Calculated results with some random noise added

monoclinic ZrO2, Hf on Zr's site next to Mg on Zr's site by approximate HSE06 (remark: the host may rearrange around Hf_Zr–Mg_Zr(+1)) → energy of the +1/0 transition above the valence band top 0.92 eV
beta-Ga2O3 in C2/m, N on the O site beside a F_O substitution by approximate HSE06 → stabilization energy of the pair in F_O(+1) + N_O(+1) → F_O–N_O(+2) -0.18 eV
wurtzite GaN, C on N's site by approximate HSE06 → CBM-referenced depth of ε(0/-1) 2.08 eV
diamond cubic Si in Fd-3m, Al at a Si site paired with an extra, interstitial Fe atom by approximate HSE06 (remark: at or just beyond a band edge in HSE06) → E(0/-1) − E_VBM 1.29 eV
HfO2, Na interstitial carrying total charge +1, polar orthorhombic by approximate r2SCAN (remark: 2 of the search's elastic bands or relaxations gave no result, which could hide a lower path) → rate-limiting migration barrier (along [0 0 1]) 1.85 eV
diamond (C), nearest-neighbor pair of tin on the carbon site and aluminum substituting for carbon by approximate HSE06 → binding energy with the Fermi level at mid-gap -0.49 eV
zircon, ZrSiO4, complex of P substituting for Si and an interstitial H atom at nearest-neighbour separation by approximate HSE06 → binding energy associated with P_Si(-1) + H_i(-1) → P_Si–H_i(-2) 0.11 eV
alpha-quartz SiO2, C on O's site next to Sn on Si's site by approximate HSE06 (remark: C_O–Sn_Si(-2) has rearranged away from the named sites) → transition level above valence band (-1/-2) 5.81 eV